{"formula": "tetragonal InMg₂AgSe₄", "sg": "I4̄2m, No. 121", "xc": "ML-r²SCAN+rVV10", "zero point energy [meV/atom]": 29}
{"formula": "Sc3Nb9Cr2S20", "sg": "R3m", "xc": "ML-r2SCAN meta-GGA", "zero point energy [meV/atom]": 46}
{"formula": "GeSeS", "sg": "C2/c", "xc": "ML-r²SCAN+rVV10", "zero point energy [meV/atom]": 36}
{"formula": "orthorhombic Al₄InSb₅", "sg": "Imm2, No. 44", "xc": "ML-r²SCAN+rVV10", "zero point energy [meV/atom]": 34}
{"formula": "orthorhombic Cu₃Si₅Ag₃", "sg": "I2₁2₁2₁, No. 24", "xc": "ML-r2SCAN meta-GGA", "zero point energy [meV/atom]": 38}
{"formula": "triclinic VAsO₅", "sg": "P1, No. 1", "xc": "ML-r2SCAN meta-GGA", "zero point energy [meV/atom]": 80}
{"formula": "orthorhombic MnGeO", "sg": "Imm2, No. 44", "xc": "ML-r2SCAN meta-GGA", "zero point energy [meV/atom]": 39}
{"formula": "monoclinic ScGa₂InO₆", "sg": "C2/c, No. 15", "xc": "ML-r2SCAN meta-GGA", "zero point energy [meV/atom]": 69}